Estimated by a model fitted to DFT

Calculations on a Fd-3m SrPd2 (100)/Fm-3m platinum (100) junction with ML-estimated r²SCAN+rVV10 yield a work of separation of 3.57 J/m².

Calculations on a Fd-3m LiGa (110)/Pnma dinickel germanide (001) junction with ML-estimated r²SCAN+rVV10 yield a work of separation of 2.77 J/m².

With ML-estimated r²SCAN+rVV10, we obtain for a Pm-3m ZrIr3 (100)/Fm-3m palladium (111) junction a work of separation of 4.9 J/m².

With ML-estimated r²SCAN+rVV10, we obtain for P-3m1 Ti2O(0001) on Pm-3m PrHg(110) a work of separation of 2.69 J/m².

Calculations on a Pm-3m TiRu (111)/Pm-3m scandium trialuminide (111) junction with ML-estimated r²SCAN+rVV10 yield a work of separation of 4 J/m².

With ML-estimated r²SCAN+rVV10, we obtain for AgMg(110) on KBr(110) (rock salt structure) (remark: this method failed a lab check: a work of adhesion's change between two substrates) a work of separation of 0.33 J/m².

Calculations on a Cmcm LaRh (001)/P213 zirconium oxysulfide (110) junction with ML-estimated r²SCAN+rVV10 (remark: this method failed a lab check: work of separation) yield a work of separation of 2.21 J/m².

Calculations on Pm-3m ThTe(110) on P-6m2 WN(10-12) with ML-estimated r²SCAN+rVV10 yield a work of separation of 2.9 J/m².

Calculations on Pm-3m YAg(110) on F-43m SiC(110) with ML-estimated r²SCAN+rVV10 (remark: this method failed a lab check: work of separation) yield a work of separation of 2.82 J/m².

With ML-estimated r²SCAN+rVV10, we obtain for a Fm-3m Co2MnSi (111)/R-3m yttrium oxyfluoride (0001) junction (remark: this method failed a lab check: work of separation) a work of separation of 1.02 J/m².

Calculations on AgMg (110) deposited on Ti-terminated pentatitanium trisilicide (0001) (Mn5Si3 structure) with ML-estimated r²SCAN+rVV10 (remark: this method has passed no lab check, and failed one on pairs that react) yield a work of separation of 2.34 J/m².

Calculations on P4/mbm Nb3Si2(111) on P42/mnm SnO2(101) with ML-estimated r²SCAN+rVV10 (remark: this method failed a lab check: work of separation) yield a work of separation of 3.48 J/m².